YIn on InP(110) was studied in ML-r2SCAN meta-GGA, where its interfacial energy equals -0.89 J/m^2.